ML-r2SCAN+rVV10 gives CsSb4O6Cl (P6/mmm) an effective mass of electrons of 0.7 m_e.
ML-DFT-HSE06 gives a (001)-oriented surface of Sr3Te2S (I4/mmm) (from the bulk band edges) an ionization energy of 4.8 eV.
ML-r2SCAN+rVV10 with HSE06 band edges gives Fm-3m KF(100) on Cmcm CaPtO3(110) a valence band discontinuity ΔEv (positive if higher in the film) of -3.4 eV.
ML-DFT-r2SCAN gives the niobium monoxide–c-BN(110) interface an energy per unit interface area of 1.0 J/m2.
ML-DFT-r2SCAN predicts that K2Pa(PO4)2 (P-3) has a formation energy of -2.8 eV/atom.
an ML model of a learned potential predicts that amorphous Ge19Si17S64 has a density of 2.2 g cm⁻³.
ML-r2SCAN+rVV10 gives GaZn2AgO4 (I-42m) (at 300 K) an isotopically pure lattice thermal conductivity of 4 W/(m K).
ML-r2SCAN and r2SCAN+rVV10 predicts that C8H14S4 (P-1) has a static relative permittivity of 3.7.
ML-HSE06 on a learned potential's paths predicts that phosphorus hopping between interstitial positions in HgSr2SbP (Cmc21) (path: the easiest) has a migration energy of 0.6 eV.
ML-DFT-r2SCAN predicts that Ni2Cu3Zn15Ta10O45 (C2/m) has a mh* of 10 m_e.
an ML model of a dielectric-dependent hybrid + spin-orbit coupling gives the Ba0.5Sr0.5Hf0.5Sn0.5O3/Ba0.5Sr0.5ZrO3 heterojunction (substrate: SrHfO3(001)) (remark: this method failed a lab check) a conduction band discontinuity ΔEc (positive if higher in the second layer) of -1.0 eV.
ML-r2SCAN with hybrid band edges predicts that the a-In0.7Pr0.3O1.09N0.27/4H-SiC heterojunction (remark: a learned potential made the glass; this method failed a lab check; 4f levels left out) has a conduction band offset (insulator relative to the semiconductor) of -1.8 eV.
ML-DFT-r2SCAN gives a dilute V solute in Ge (I41/amd) a solution enthalpy referenced to the pure solute element of 0.5 eV.
ML-DFT-r2SCAN predicts that a (201)-oriented surface of AlPdBa (Pnma) has a r²SCAN adsorption energy of CH3 of 0.3 eV.
ML-DFT-r2SCAN gives Ru3O7N (Amm2) an estimated E_gap of 0.0 eV.
ML-DFT-r2SCAN gives the (010) surface of TbTeF (Cmcm) (remark: 4f levels left out) an ionization energy of 5.2 eV.